Estimates, from a fitted model

For each compound: ML-estimated fundamental gap [eV]; ML-estimated thermal conductivity [W/(m K)]; ML-estimated static dielectric constant ε_s; ML-estimated volume per atom [Å³ per atom]
OsS1.99Si0.01 (space group Pa-3, No. 205), 1.97, 21.4, 18, 14.8
Cu0.55Au0.4InTe1.95O0.05, 0.69, 1.23, 14, 30
CsBiO2, 2.90, 1.10, 13, 24
K0.8Rb0.2F, 10.18, 2.62, 5.7, 19.9
Mg0.7Ba0.3SnS3, 1.90, 0.86, 15, 23
Sr3Ta1.5As0.5NiO9, 3.68, 2.55, 21, 12.4
PdAgO, 0.65, 4.55, 14, 13.8
NaSbTe0.6Se1.4, 0.93, 0.59, 37, 28